Surrogate-model predictions

## hafnon (HfO₄Si), I_O-Al_Hf pair
ML-predicted HSE results
remark: shallow levels aren't counted
transition level ε(0/-2) measured from the VBM: 6.24 eV

## zinc-blende BN, Niᵢ-C_N pair
surrogate HSE results
pair binding energy (Fermi level in the middle of the gap, positive if bound): 1.64 eV

## α-quartz O₂Si, gallium diffusing interstitially, +3 charge state
ML-r²SCAN results
migration barrier: 0.2 eV

## beta-N₄Si₃, Hf_Si-Br_N pair
ML-HSE results
remark: shallow levels aren't counted
transition level ε(0/-1) measured from the VBM: 4.59 eV